# Properties predicted by machine learning for known or invented materials

Calculations on Pnma PtSi(100) on F-43m BP(100) with ML-r2SCAN+rVV10 yield an interface dipole potential step ΔV of -0.20 eV. With ML-HSE06, we obtain for an Ac4SbSi2O8F(100) slab (P2_1/m, no. 11) (from the bulk band edges) an electron affinity of 1.31 eV. With ML-r2SCAN+rVV10, we obtain for Ga2CCl2 (P-3m1, no. 164) an effective hole mass along the crystallographic c axis of 6.8 m₀. With ML-r²SCAN, we obtain for Ti4Al4CrFe7 (Fm-3m, no. 225) a vibrational free energy at 200 K of 36.3 meV atom⁻¹. With ML-r2SCAN+rVV10, we obtain for R-3m Y2C(0001) on Pnma Cr3C(011) a Φ(Y2C) − Φ(Cr3C) of -0.57 eV. With ML-r2SCAN+rVV10, we obtain for CuC8H16S4Cl (I4) an electron effective mass m_n* (density of states) of 2.59 m₀. With ML-r2SCAN+rVV10, we obtain for C3H4CdIN3S (P2_1/c, no. 14) an electron effective mass m_n* (density of states) of 4.5 m₀. Calculations on Al2Te4O11 (P21/c) with ML-r2SCAN shifted to the HSE06 gap yield an ideal solar conversion efficiency of a 0.5 micron thick PV cell without phonon-assisted absorption of 0.0 %.